ML estimates for known or invented materials (not calculations):

ML-r2SCAN+rVV10 run on AcHICl (R3m) finished: crystallographic density D_x = 5.7 g cm⁻³
ML-r²SCAN run on Sr₂Au₄Zn₂Ga (#139) finished: crystallographic density D_x = 10 g cm⁻³
ML-r²SCAN run on Li₃PO₄ (#218) finished: crystallographic density D_x = 2.4 g cm⁻³
ML-r²SCAN run on YNiLu4 (Pmma) finished: crystallographic density D_x = 8.9 g cm⁻³
ML-r²SCAN run on TiZnTa₂ (#216) finished: crystallographic density D_x = 12 g cm⁻³
ML-r²SCAN run on ZrMg₄Fe₅ (#123) finished: crystallographic density D_x = 4.8 g cm⁻³
ML-HSEsol run on FrCsSrTl₂BiF₁₂ (#1) finished: crystallographic density D_x = 6.4 g cm⁻³
ML-optB86b-vdW run on Rb₄Sc₄Bi₄Se₇O₇ (#4) finished: crystallographic density D_x = 5.2 g cm⁻³